However they are worded, all statements below give machine-learned estimates of the named method's results, not calculations or measurements. Some random noise has been added.

In ML-predicted HSE06, the binding energy (positive if they attract) (between neutral defects) associated with a defect pair of substitutional tin and an interstitial titanium atom in diamond-cubic germanium is 0.1 eV.
For the SeAs3V cluster in diamond-cubic Ge (Fd-3m), ML-predicted HSE06 gives the total complex binding energy (summed formation energies of the neutral constituents minus that of the neutral cluster) as 6.9 eV.
Using ML-predicted HSE06, we find that the pair binding energy (energy cost of separating the pair) for neutral pair from neutral constituents for a vacancy of Ge next to S on Ge's site in diamond-cubic Ge (Fd-3m) is 2.3 eV.
Density functional theory with ML-predicted HSE06 puts the interstitial-to-cluster binding energy for the complex formed when one copper atom in an interstitial position joins a monovacancy with two Se substituted in its first shell in diamond-cubic Ge (Fd-3m) (remark: all defects neutral) at 2.8 eV.
Modelling the Ca_{Ge}–Oᵢ pair in germanium (Ge) with ML-predicted HSE06, one finds that the binding energy (energy released on pairing) for neutral pair from neutral constituents is 0.9 eV.
Entry for an extra cobalt atom between lattice sites bound to a vacancy decorated with one In on adjacent substitutional sites in diamond-cubic germanium (#227): ML-predicted HSE06 interstitial detachment energy (cost of moving the added interstitial far from the cluster, all species neutral) = 2.89 eV.
In ML-predicted HSE06, the pairing energy for neutral pair from neutral constituents (positive if bound) associated with In on Ge's site next to Mg on Si's site in zinc-blende SiGe (F-43m, an ordered alloy) is 0.4 eV.
This section concerns a vacancy with two Be and one Te on neighbouring lattice sites in diamond-cubic Ge (Fd-3m), whose total complex binding energy (summed formation energies of the neutral constituents minus that of the neutral cluster) in ML-predicted HSE06 is 4.2 eV.
With the ML-predicted HSE06 functional, the association energy for neutral pair from neutral constituents (> 0 is attractive) for a Co–Sb defect pair (Co_i–Sb_Si) in silicon-I works out to 0.1 eV.
Q: What is the ML-predicted HSE06 binding energy (> 0 is attractive) for neutral defects for P on Si's site next to vanadium on Si's site in diamond cubic Si (Fd-3m)? A: 1.3 eV.
If you need the neutral-interstitial binding energy for the Zn_i defect bound to a vacancy decorated with three Si on adjacent substitutional sites in diamond-cubic Ge, ML-predicted HSE06 gives about 5.0 eV.
